Estimates for ideal, clean interfaces

Sr2ZnN2(001) (I4/mmm)/BaI2(100) (Pnma) interface by ML-estimated r²SCAN+rVV10 => work per unit area to separate the interface into two free surfaces 0.33 J/m²
LaAlO3(0001) (R-3c)/K2Se(111) (Fm-3m) interface by ML-estimated r²SCAN+rVV10 => work per unit area to separate the interface into two free surfaces 0.82 J/m²
Ce(001) on Zr-ended CaZrO3(010) (orthorhombic perovskite structure) by ML-estimated r²SCAN+rVV10 (remark: this method failed a lab check: a work of adhesion's change between two substrates) => reversible work per unit area to separate the interface into two free surfaces 1.73 J/m²
RhTe(10-10) (P6_3/mmc)/TaSe3(001) (P2_1/m) interface by ML-estimated r²SCAN+rVV10 => work per unit area to separate the interface into two free surfaces 0.37 J/m²
Sc(0001) on WO2(111) (tugarinovite structure) by ML-estimated r²SCAN+rVV10 (remark: this method has passed no lab check, and failed one on pairs that react) => reversible work per unit area to separate the interface into two free surfaces 3.31 J/m²
ThNiSn(100) (F-43m)/NaBr(100) (Fm-3m) interface by ML-estimated r²SCAN+rVV10 => work per unit area to separate the interface into two free surfaces 0.43 J/m²
Cr(110)–TaB(101) interface by ML-estimated r²SCAN+rVV10 (remark: this method has passed no lab check, and failed one on pairs that react) => reversible work per unit area to separate the interface into two free surfaces 3.9 J/m²
NbSe2(0001) (P6_3/mmc)/BAs(111)A (F-43m) interface by ML-estimated r²SCAN+rVV10 (remark: this method failed a lab check: work of separation) => work per unit area to separate the interface into two free surfaces 1.67 J/m²